Estimated by a model fitted to DFT

Task: estimate the ML-HSE06 result for a single C atom replacing La directly beside a single Re atom replacing La in hexagonal La2O3 (remark: shallow levels aren't counted).
Answer: transition level above valence band (+3/+2) 3.23 eV

Q: What does surrogate HSE06 give for Ba substituting for B paired with a F_i interstitial in bulk hexagonal BN (remark: shallow levels aren't counted)?
A: The thermodynamic 0/-1 level above the valence band is 2.7 eV.

Task: estimate the surrogate HSE06 result for Si on O's site next to Ti on Ga's site in β-Ga2O3 (C2/m) (remark: shallow levels aren't counted).
Answer: thermodynamic +3/+1 level above the valence band 2.1 eV

Q: What does ML-HSE06 give for the Si_O-H_i pair in monoclinic HfO2 (remark: shallow levels aren't counted)?
A: The +3/+1 thermodynamic level (from VBM) is 2.58 eV.

Task: estimate the ML-estimated HSE06 result for interstitial F paired with a single Fe interstitial at nearest-neighbour distance in alpha-Al2O3 (R-3c) (remark: shallow levels aren't counted).
Answer: 0/-1 charge-state transition energy above the VBM 5.45 eV

Q: What does ML-HSE06 give for Ta occupying one Y site in the first coordination shell of Zr substituting for Y in cubic Y2O3 (remark: shallow levels aren't counted)?
A: The thermodynamic charge transition level (0/-1) from the valence band is 5.22 eV.

Q: What does estimated hybrid DFT (HSE06) give for a complex of the vanadium interstitial and Sn at a substitutional site in diamond (C) (remark: shallow levels aren't counted)?
A: The (0/−) CTL above the VBM is 4.37 eV.

Q: What does ML-predicted HSE06 give for substitutional Ge on the Si site as a nearest neighbour of substitutional Se on the O site in α-quartz SiO2 (P3221) (remark: shallow levels aren't counted)?
A: The thermodynamic charge transition level (+1/0) from the valence band is 1.54 eV.